Estimated by a model fitted to DFT

Crystal  Space group  Case  Functional  Remark  Result
zinc-blende GaAs  -  Fe_Ga-Li_Ga pair  ML-HSE06  shallow levels aren't counted  -2/-3 charge-state transition energy above the VBM 1.13 eV
monoclinic ZrO2  -  Te_O-O_i complex  ML-HSE06  shallow levels aren't counted  +4/+2 level below the conduction band minimum 3.89 eV
wurtzite AlN  -  Fe on the Al sublattice immediately neighbouring a single Ag atom replacing Al  ML-estimated HSE06  shallow levels aren't counted  location of ε(-1/-2) above the valence band edge 2.37 eV
β-Ga2O3  -  complex of substitutional fluorine on the oxygen sublattice and a Zr_Ga substitution  estimated HSE06  -  neutral binding energy -0.62 eV
BAs  F-43m  Sb interstitial, q = -1, zinc-blende  ML-estimated r2SCAN  -  long-range migration barrier 1.64 eV
molybdenite (MoS2)  P63/mmc  Sr on Mo's site next to Ta on Mo's site  surrogate HSE06  -  binding energy (positive if they attract) (Sr_Mo(-1) + Ta_Mo(-1) → Sr_Mo–Ta_Mo(-2)) -0.23 eV
bixbyite In2O3  -  Be_i-H_i pair  surrogate HSE06  -  neutral-state association energy -0.23 eV
hexagonal La2O3  -  nearest-neighbor pair of a W_La substitution and a Si_La substitution  ML-HSE06  -  binding energy (positive if they attract) (Si_La(+1) + W_La(+2) → Si_La–W_La(+3)) 0.48 eV
diamond  -  +1 state of Ru_i  estimated r2SCAN  -  hopping barrier for long-range diffusion 2.81 eV
anatase (TiO2)  -  Si atom occupying a Ti site paired with a C interstitial  ML-HSE06  shallow levels aren't counted  position of the +4/+2 level above the VBM 2.84 eV
ZnS  F-43m  As interstitial, q = 0, zinc-blende  ML-predicted r2SCAN  -  rate-limiting migration barrier 0.58 eV
wurtzite BeO  -  complex of an indium atom occupying a beryllium site and an extra, interstitial iron atom  surrogate HSE06  -  pair binding energy (In_Be(+1) + Fe_i(+3) → In_Be–Fe_i(+4)) -2.1 eV
Si2N2O  Cmc21  Re substituting for Si directly beside the F-on-O substitution  surrogate HSE06  shallow levels aren't counted  transition level below conduction band (+2/+1) 4.72 eV
monoclinic HfO2  -  As on O's site next to interstitial N  ML-predicted HSE06  -  binding energy (positive if they attract) (As_O(+4) + N_i(+2) → As_O–N_i(+6)) 0.34 eV
zinc-blende GaSb  -  Ti in interstitial configuration carrying total charge +2  ML-estimated r2SCAN  -  migration enthalpy 1.2 eV
SiC  F-43m  interstitial W diffusion, 3C, charge +3  ML-estimated HSE06  -  energy barrier for diffusion (excluding formation) 2.35 eV